Machine-learning estimates, not calculations

Mo at a site normally held by Hf paired with W occupying one Hf site at nearest-neighbour distance in monoclinic HfO2 in P21/c was studied in ML-HSE06, where its energy released by the reaction Mo_Hf(+1) + W_Hf(+1) → Mo_Hf–W_Hf(+2) equals -0.01 eV.

Within estimated HSE06, the Cu_W-W_i complex in 2H-WS2 in P63/mmc is found to have an energy lowering upon pairing, Cu_W(-2) + W_i(+2) → Cu_W–W_i(0) of 3.1 eV.

The Ti_Si-Cu_i complex in 4H-SiC in P63mc was studied in ML-predicted HSE06, where its binding energy in the neutral charge state equals 0.92 eV.

Within surrogate HSE06, F at an O site beside C on the O site in rhombohedral LaAlO3 in R-3c is found to have a reaction energy gain for C_O(+2) + F_O(+1) → C_O–F_O(+3) of -0.09 eV.

Within estimated HSE06, a nearest-neighbor pair of niobium substituting for zinc and a nitrogen atom occupying an oxygen site in wurtzite ZnO is found to have an energy lowering upon pairing, N_O(-1) + Nb_Zn(+3) → N_O–Nb_Zn(+2) of 2.29 eV.

A nearest-neighbor pair of a F atom at an interstitial site and Ba on the B site in h-BN in P63/mmc was studied in ML-predicted HSE06, where its binding energy associated with Ba_B(0) + F_i(+1) → Ba_B–F_i(+1) equals 2.65 eV.

Within ML-estimated HSE06, substitutional scandium on the gallium sublattice next to silicon in place of one gallium atom in β-Ga2O3 is found to have a complex binding energy with E_F at the conduction band's bottom of 0.07 eV.

Within ML-estimated HSE06, Be on Ge's site next to Y on Ge's site in quartz-type GeO2 is found to have a complex binding energy, Be_Ge(-2) + Y_Ge(-1) → Be_Ge–Y_Ge(-3) of -1.1 eV.

The nearest-neighbour configuration of Fe at an interstitial site and Se occupying one Si site in silicon was studied in surrogate HSE06, where its binding energy in the neutral charge state equals 0.57 eV.

The first-neighbour pair formed by a single F interstitial and a single Ge atom replacing Al in α-Al2O3 was studied in ML-estimated HSE06, where its charge-neutral pair binding energy equals 4.66 eV.

S substituting for As as a nearest neighbour of the Ca_In substitutional defect in CuAu-I ordered InGaAs2 in P-4m2 (an ordered alloy) was studied in surrogate HSE06, where its complex binding energy, Ca_In(-1) + S_As(+1) → Ca_In–S_As(0) equals 0.67 eV.

Within estimated HSE06, a nearest-neighbor pair of a Sr_W substitution and a Nb_W substitution in 2H-WSe2 is found to have a complex binding energy, Nb_W(-1) + Sr_W(-1) → Nb_W–Sr_W(-2) of -0.2 eV.

Within estimated HSE06, F on the N site paired with an extra, interstitial Mn atom in wurtzite GaN is found to have a binding energy (positive if they attract) (Fermi level at the conduction band's bottom) of 1 eV.

The Sn_Si-Ti_Si pair in beta-Si3N4 was studied in surrogate HSE06, where its stabilization energy of the pair in Sn_Si(-2) + Ti_Si(-1) → Sn_Si–Ti_Si(-3) equals -0.58 eV.

Within ML-estimated HSE06, Mg on Si's site next to a vacancy of Si in α-quartz SiO2 is found to have a binding energy for E_F pinned at the conduction band's bottom of -4.6 eV.

The Cu_Hf-N_O pair in Hf0.5Zr0.5O2 in hafnia's polar orthorhombic form, with Hf and Zr in alternate (001) planes was studied in estimated HSE06, where its binding energy for E_F pinned at the host's own trapped hole's level equals 2.38 eV.

The Be_Ca-V_Ca pair in CaF2 in Fm-3m was studied in ML-HSE06, where its binding energy (positive if they attract) (Fermi level at mid-gap) equals 0.35 eV.

Within estimated HSE06, Ge on Zn's site next to W on In's site in crystalline InGaZnO4, with Ga and Zn ordered in rows is found to have a Fermi-level-dependent binding energy at the valence band's top of -1.59 eV.

Hf in place of one In atom paired with Te replacing a P atom in cubic InP in F-43m was studied in estimated HSE06, where its binding energy (positive if they attract) (between neutral defects) equals -0.4 eV.

I on N's site next to interstitial Ni in wurtzite AlN was studied in surrogate HSE06, where its energy released by the reaction I_N(+2) + Ni_i(0) → I_N–Ni_i(+2) equals 0.33 eV.

Within ML-estimated HSE06, Al on In's site next to Nb on In's site in bixbyite In2O3 is found to have a Fermi-level-dependent binding energy at the conduction band's bottom of 0.11 eV.

Within ML-predicted HSE06, one N atom in an interstitial position in the first coordination shell of Cl at an interstitial site in monoclinic ZrO2 in P21/c is found to have an energy gain upon Cl_i(0) + N_i(0) → Cl_i–N_i(0) of 1.07 eV.

Within estimated HSE06, N on O's site next to Ta on Y's site in cubic Y2O3 is found to have a binding energy (positive if they attract) (N_O(-1) + Ta_Y(+1) → N_O–Ta_Y(0)) of 0.99 eV.

N on C's site next to Si on C's site in C in Fd-3m was studied in ML-estimated HSE06, where its stabilization energy of the pair in N_C(+1) + Si_C(0) → N_C–Si_C(+1) equals 1.14 eV.